Surrogate-model predictions

compound; functional; remark; work of separation [J/m²]
Pm-3m TbHg(100) on P-31c Ti6O(0001); estimated r2SCAN+rVV10; -; 3.25
cubic CsCl(110) deposited on tetragonal Pb2ZrTiO6(100) [perovskite (110)]; estimated r2SCAN+rVV10; -; 0.53
hexagonal Zr5Ge3(10-10) deposited on antifluorite Na2O(110); estimated r2SCAN+rVV10; this method failed a lab check: work of separation; 2.27
Pm-3n Mo3Si(110) on Fd-3m YNi2(110); estimated r2SCAN+rVV10; -; 5.2